Estimates, from a fitted model

Columns: ML-estimated thermal conductivity κ [W/(m K)]; ML-estimated Young's modulus E [gigapascals]; ML-estimated Debye temperature Θ_D [K]
ClAlCo2 = 13.1 113 345
CdIn4Sb4S = 2.57 51 193
GaGeTe3 = 1.04 41.0 181
ZrNiAu = 16.8 173 299
NbGeAs = 7.7 214 423
Sr5Mg6Zn4As4P6 = 2.95 100 360
SrSiS3 = 1.22 48.8 290
Li2PtO2 = 5.6 101 345
Tm0.92Sc0.08AgTe2 = 0.70 56 181
VRuP = 9.9 282 482
RbAgBr2 = 0.51 20.4 137
MgNiSb = 59 115 349
Cs0.6Rb0.4I = 0.82 15.3 115
ZnAgPSe4 = 0.87 49.1 210
Yb2TeS2O13 = 2.64 76 328
V0.3Ta0.77S2 = 4.70 84 271